Estimated by a model fitted to DFT

I41/amd YPO4(110) on Pmc21 AlGaN2(010) [wurtzite (10-10)]; ML-r2SCAN+rVV10; work of separation W_sep: 1.01 J/m2
F-43m ScNiSb(110) on P21/c As2Se3(010); ML-r2SCAN+rVV10; work of separation W_sep: 1.21 J/m2
cubic AuZn(100) deposited on tetragonal BAsO4(100); ML-r2SCAN+rVV10 (remark: this method failed a lab check: work of separation); work of separation W_sep: 0.68 J/m2
cubic Lu2Ti2O7(110) deposited on trigonal AgScSe2(0001); ML-r2SCAN+rVV10; work of separation W_sep: 0.88 J/m2